ML-r2SCAN+rVV10 predicts that Cs2Y2CuS2F5 (P1, No. 1) has an estimated bandgap of 2.57 eV.
ML-r2SCAN+rVV10 predicts that Ba2Sr3Sb3 (P6_3/mcm, No. 193) has an estimated bandgap of 0.00 eV.
ML-r2SCAN+rVV10 gives Sn6GeTe9Pd5 (P4mm) an estimated bandgap of 0.00 eV.
ML-r2SCAN+rVV10 predicts that La2Cu12Ge7 (P-3m1) has an estimated bandgap of 0.00 eV.
ML-r2SCAN gives Ni6Cu5Zn (Immm, No. 71) an estimated bandgap of 0.00 eV.
ML-r2SCAN gives Sr8AuBi5 (I-4) an estimated bandgap of 0.83 eV.
ML-r2SCAN predicts that Sr6In5 (Immm) has an estimated bandgap of 0.00 eV.
ML-r2SCAN gives LiLa2BiO6 (P2, No. 3) an estimated bandgap of 2.65 eV.
ML-r2SCAN predicts that K4CdO5 (I-4m2) has an estimated bandgap of 1.72 eV.
ML-r2SCAN+rVV10 gives RbAuWTe4 (I-4) an estimated bandgap of 0.92 eV.
ML-r2SCAN predicts that AuSnPbTe3 (Cmcm) has an estimated bandgap of 0.00 eV.
ML-r2SCAN+rVV10 gives In5BiSe (P3m1) an estimated bandgap of 0.00 eV.